Surrogate-model predictions

Within estimated r2SCAN+rVV10, a film of NdS(100) (Fm-3m) on Ga(111) (Cmce) is found to have a work of separation of 1.3 J/m².
a film of Zr5Te4(100) (I4/m) on CdTe(110) (F-43m) was studied in estimated r2SCAN+rVV10 (remark: this method failed a lab check: work of separation), where its work of separation equals 0.3 J/m².
Within estimated r2SCAN+rVV10, a film of MnF2(100) (P42/mnm) on Ca2SiO4(110) (Pnma) is found to have a work of separation of 0.7 J/m².
Within estimated r2SCAN+rVV10, a film of Co(0001) (P63/mmc) on In2Ge2O7(110) (C2/m) (remark: this method failed a lab check: work of separation) is found to have a work of separation of 1.6 J/m².
Within estimated r2SCAN+rVV10, Pnma HfSi(210) on F-43m ZnS(110) (remark: this method failed a lab check: work of separation) is found to have a work of separation of 1 J/m².
P42/mnm IrO2(100) on P4/nmm PbClF(001) was studied in estimated r2SCAN+rVV10 (remark: this method failed a lab check: work of separation), where its work of separation equals 0.7 J/m².
a film of Cr3C2(001) (Pnma) on Zr3Te(100) (I-4) was studied in estimated r2SCAN+rVV10, where its work of separation equals 3.7 J/m².
a film of MgTiO3(01-12) (R-3) on NaHF2(11-20) (R-3m) was studied in estimated r2SCAN+rVV10, where its work of separation equals 1 J/m².
Within estimated r2SCAN+rVV10, a film of Sr2Ru3O10(10-1) (C2/m) on Sr3Sn2O7(100) (Cmcm) (remark: this method failed a lab check: work of separation) is found to have a work of separation of 1.1 J/m².
Within estimated r2SCAN+rVV10, a film of TaB2(10-11) (P6/mmm) on BeSiN2(100) (Pna21) (remark: this method failed a lab check: work of separation) is found to have a work of separation of 2.2 J/m².
Within estimated r2SCAN+rVV10, F-43m SiC(100) on Pnnm CaBr2(010) is found to have a work of separation of 1.5 J/m².
Within estimated r2SCAN+rVV10, P4/mmm NbIr(100) on Pnma MoO3(100) (remark: this method failed a lab check: work of separation) is found to have a work of separation of 3.4 J/m².
R32 Ni3S2(10-11) on P4/mmm TiAl(110) was studied in estimated r2SCAN+rVV10, where its work of separation equals 3.1 J/m².
Within estimated r2SCAN+rVV10, P63/mmc Ti3Al(0001) on R-3m Ti5Al2C3(0001) is found to have a work of separation of 4.2 J/m².
Within estimated r2SCAN+rVV10, a film of Pt2Si(101) (I4/mmm) on TiSi2(010) (Cmcm) is found to have a work of separation of 3.4 J/m².
Within estimated r2SCAN+rVV10, a film of Zn(10-10) (P63/mmc) on IrO2(101) (P42/mnm) is found to have a work of separation of 2.2 J/m².
a film of LuIr2(110) (Fd-3m) on Hf(0001) (P63/mmc) was studied in estimated r2SCAN+rVV10, where its work of separation equals 5.3 J/m².
Within estimated r2SCAN+rVV10, I4/mmm WSi2(001) on Pnma HfSi(210) is found to have a work of separation of 2.8 J/m².
P63/mmc Re(10-10) on R-3m SmSI(0001) was studied in estimated r2SCAN+rVV10 (remark: this method failed a lab check: work of separation), where its work of separation equals 0.5 J/m².
a film of TaTe2(20-1) (C2/m) on Fe4N(100) (Pm-3m) was studied in estimated r2SCAN+rVV10, where its work of separation equals 1.7 J/m².
Hf(0001)/Ni2B(101) was studied in estimated r2SCAN+rVV10 (remark: this method has passed no lab check, and failed one on pairs that react), where its work of separation equals 4.9 J/m².
Within estimated r2SCAN+rVV10, Pm-3m CuAu3(110) on Im-3m Ta(110) is found to have a work of separation of 4.1 J/m².
Be(0001)/Ta2Si(112) was studied in estimated r2SCAN+rVV10 (remark: this method has passed no lab check, and failed one on pairs that react), where its work of separation equals 3.3 J/m².
a film of Co(111) (Fm-3m) on FeNi(100) (P4/mmm) was studied in estimated r2SCAN+rVV10, where its work of separation equals 4.6 J/m².
Within estimated r2SCAN+rVV10, a film of IrGe4(0001) (P3121) on Ni3N(0001) (P6322) is found to have a work of separation of 3.5 J/m².
Within estimated r2SCAN+rVV10, P63/mmc Nb2AlC(0001) on P63/mmc Hf(10-10) is found to have a work of separation of 4.5 J/m².
Within estimated r2SCAN+rVV10, a film of CoAl(111) (Pm-3m) on W(110) (Im-3m) is found to have a work of separation of 5.1 J/m².
Within estimated r2SCAN+rVV10, a film of IrGe4(10-10) (P3121) on LaAsTe(001) (Pnma) (remark: this method failed a lab check: work of separation) is found to have a work of separation of 1.2 J/m².
Within estimated r2SCAN+rVV10, a film of Ag2BaS2(10-11) (P-3m1) on BP(110) (F-43m) is found to have a work of separation of 0.6 J/m².
a film of PtCoO2(0001) (R-3m) on Rh(111) (Fm-3m) was studied in estimated r2SCAN+rVV10, where its work of separation equals 5.8 J/m².
a film of HfTe2(0001) (P-3m1) on Ti4O5(100) (I4/m) was studied in estimated r2SCAN+rVV10, where its work of separation equals 1.3 J/m².
Within estimated r2SCAN+rVV10, Ibam Ba2ZnSb2(110) on R-3m Ba2NF(01-12) is found to have a work of separation of 0.7 J/m².